Machine-learning estimates, not calculations

With ML-HSE06, we obtain for Te on N's site next to interstitial Na in hexagonal GaN a binding energy associated with Te_N(+1) + Na_i(+1) → Te_N–Na_i(+2) of -0.2 eV.